Te-Ag-Ge-Sr glass (22 at.% Ag, 15 at.% Ge and 13 at.% Sr, balance Te) / ML-r2SCAN+rVV10 (remark: a learned potential made the glass) / Young's modulus 32.1 GPa
monoclinic InSbSe (space group Pm, monoclinic) / ML-GW (G₀W₀@r2SCAN) / estimated band gap 1.73 eV
Ru (101̄0)/monolayer ZrSe₃ / ML-r2SCAN+rVV10 / unrelaxed work of separation 3.09 J/m²
orthorhombic ScAlN₂ (110) [wurtzite (10-10)]/Ruddlesden-Popper Ba₂ZrS₄ (110) / ML-r2SCAN+rVV10 (remark: this method failed a lab check) / work of separation 0.99 J/m²
orthorhombic Sr₂Hf₁₁V₄N₂₀ (space group Pmn2₁, orthorhombic) / ML-HSE06 with spin-orbit coupling where it matters, over all directions / mean electron mass 1.19 m_e
tetragonal Zr₂NiGa₈ (space group P4/mmm, tetragonal), (111) surface / ML-r2SCAN / work function 4.32 eV
orthorhombic HfNi₅Pt₆ (space group Cmmm, orthorhombic) / ML-r2SCAN / plasma frequency 4.60 eV
Mg–amorphous Al₂O₃ interface / ML-r2SCAN (remark: a learned potential made the glass) / unrelaxed work of separation 1.51 J/m²
rhombohedral KBiTe₂ (space group R3̄m, rhombohedral) / ML-r2SCAN+rVV10 / estimated band gap 1.46 eV
Zn0.0625Cd0.9375Te/Hg0.125Cd0.875S0.125Te0.875 on CdTe(001) / ML-HSE06+SOC (remark: this method failed a lab check) / hole barrier from the first layer into the second -0.03 eV
Nb2WB2 (space group P4/mbm), (100) surface / ML-r2SCAN / adsorption energy of CO by r2SCAN -2.81 eV
hexagonal EuCuBi (space group P6₃/mmc, hexagonal) / ML-PBEsol+SOC / phonon-limited resistivity at 300 K 40.3 μΩ cm